Calculated results with some random noise added

At the approximate HSE06 level, the Mg_Si-H_i complex in beta-Si3N4 in P63/m shows a binding energy (positive if they attract) (Fermi level at the conduction band's bottom) of -1.2 eV. According to approximate HSE06, a C vacancy beside Ge on the Si site in 4H-SiC in P63mc has a binding energy at E_F = the valence band's top of 0.15 eV. At the approximate HSE06 level, a complex of F at an O site and F on the O site in bixbyite Sc2O3 shows a binding energy for F_O(0) + F_O(0) → F_O–F_O(0) of 0.24 eV. At the approximate HSE06 level, the Si_Al-V_N complex in wurtzite AlN shows a binding energy associated with Si_Al(+1) + v_N(0) → Si_Al–v_N(+1) of 0.21 eV. At the approximate HSE06 level, a C vacancy beside Si substituting for C in diamond (C) shows a binding energy for Si_C(0) + v_C(+1) → Si_C–v_C(+1) of 3.86 eV. At the approximate HSE06 level, Ca at a site normally held by Hf with substitutional Ti on the Hf site as its nearest neighbour in monoclinic HfO2 in P21/c (remark: the host may rearrange around Ca_Hf–Ti_Hf(+1); the host may rearrange around Ca_Hf(0)) shows a binding energy for Ca_Hf(0) + Ti_Hf(+1) → Ca_Hf–Ti_Hf(+1) of 0.31 eV. At the approximate HSE06 level, the O_i-O_i pair in cubic In2O3 shows a binding energy associated with O_i(0) + O_i(0) → O_i–O_i(0) of 0.12 eV. At the approximate HSE06 level, B on Si's site next to interstitial K in α-quartz SiO2 shows a binding energy associated with B_Si(-1) + K_i(+1) → B_Si–K_i(0) of 1.74 eV. At the approximate HSE06 level, Si replacing a Zr atom beside Ge at a Zr site in monoclinic ZrO2 in P21/c shows a binding energy (positive if they attract) (Ge_Zr(0) + Si_Zr(+1) → Ge_Zr–Si_Zr(+1)) of 0.31 eV. According to approximate HSE06, the Ti_Hf-V_Si complex in hafnon, HfSiO4 (remark: Ti_Hf–v_Si(-4) may not be converged; Ti_Hf–v_Si can rearrange into a lower defect; v_Si(-4) may not be converged; v_Si can rearrange into a lower defect) has a binding energy (positive if they attract) (Ti_Hf(0) + v_Si(-4) → Ti_Hf–v_Si(-4)) of 0.76 eV. According to approximate HSE06, O substituting for P paired with O on the P sublattice at nearest-neighbour distance in zinc-blende GaP (remark: the host may rearrange around O_P–O_P(0)) has a binding energy of the neutral pair of 1.62 eV. At the approximate HSE06 level, a complex of Mo on the W site and a vacant S site in tungstenite (WS2) in P63/mmc shows a binding energy (positive if they attract) (Mo_W(0) + v_S(-1) → Mo_W–v_S(-1)) of 0.26 eV. According to approximate HSE06, a complex of fluorine in place of one tellurium atom and a vacant cadmium site in zinc-blende CdTe has an energy gain upon F_Te(+1) + v_Cd(0) → F_Te–v_Cd(+1) of 0.72 eV. At the approximate HSE06 level, the Si_Hf substitutional defect next to Ga occupying one Hf site in HfZrO4 in Pc (an ordered alloy) (remark: the host may rearrange around Ga_Hf–Si_Hf(+2); the host may rearrange around Ga_Hf(+1)) shows an energy released by the reaction Ga_Hf(+1) + Si_Hf(+1) → Ga_Hf–Si_Hf(+2) of 0.77 eV. At the approximate HSE06 level, P on Ge's site next to a vacancy of Ge in SiGe, ordered as zinc blende (the real alloy is random) (remark: P_Ge–v_Ge(0) can rearrange into a lower defect; P_Ge–v_Ge can rearrange into a lower defect; v_Ge(0) can rearrange into a lower defect) shows a E_B (neutral) of 1.15 eV. At the approximate HSE06 level, zinc on the gallium site beside calcium substituting for gallium in wurtzite GaN shows a Fermi-level-dependent binding energy at mid-gap of -0.57 eV. At the approximate HSE06 level, F on O's site next to F on O's site in wurtzite BeO (remark: F_O–F_O(-4) may not be converged; the host may rearrange around F_O–F_O(-4); some electrons of F_O(-3) may be the host's own) shows a complex binding energy, F_O(-3) + F_O(-1) → F_O–F_O(-4) of 1.38 eV. At the approximate HSE06 level, a nearest-neighbor pair of a tungsten atom occupying a molybdenum site and a N_S substitution in bulk 2H-MoS2 shows a reaction energy gain for N_S(0) + W_Mo(0) → N_S–W_Mo(0) of 0.05 eV. According to approximate HSE06, a vacancy on the Si sublattice paired with the Si monovacancy at nearest-neighbour distance in silicon has a reaction energy gain for v_Si(-1) + v_Si(-1) → v_Si–v_Si(-2) of 2.22 eV. According to approximate HSE06, the first-neighbour pair formed by S substituting for P and the Zn-on-In substitution in zinc-blende InP in F-43m has a binding energy (positive if they attract) (Fermi level at mid-gap) of 0.33 eV. At the approximate HSE06 level, a magnesium atom occupying an aluminum site paired with a V_Al vacancy in α-Al2O3 (remark: Mg_Al–v_Al can rearrange into a lower defect; v_Al can rearrange into a lower defect) shows a binding energy for Mg_Al(-1) + v_Al(-2) → Mg_Al–v_Al(-3) of -0.68 eV. At the approximate HSE06 level, the Zr_Y-V_O pair in cubic Y2O3 in Ia-3 shows a defect-pair binding energy for Zr_Y(-1) + v_O(-1) → Zr_Y–v_O(-2) of 0.34 eV. At the approximate HSE06 level, S on As's site next to Si on Ga's site in zinc-blende GaAs in F-43m shows a complex binding energy, S_As(+1) + Si_Ga(+1) + e⁻ → S_As–Si_Ga(+1) of -0.56 eV. At the approximate HSE06 level, a vacant La site beside a Hf_Al substitution in rhombohedral LaAlO3 (remark: the host may rearrange around Hf_Al–v_La(0)) shows a complex binding energy for total charge 0 of 0.79 eV. According to approximate HSE06, a V_O vacancy beside a fluorine atom occupying an oxygen site in quartz-type GeO2 has an energy lowering upon pairing, F_O(+1) + v_O(0) → F_O–v_O(+1) of 0.67 eV. According to approximate HSE06, the C_B-C_B complex in bulk hexagonal BN has an energy released by the reaction C_B(0) + C_B(0) → C_B–C_B(0) of -0.35 eV. According to approximate HSE06, the C_Ge-N_Ge complex in diamond-cubic Ge in Fd-3m has a binding energy (positive if they attract) (C_Ge(0) + N_Ge(0) → C_Ge–N_Ge(0)) of 0.22 eV. At the approximate HSE06 level, substitutional Y on the La site and Y substituting for La side by side in hexagonal La2O3 shows a binding energy (positive if they attract) (Fermi level at the host's own trapped hole's level) of 0.24 eV.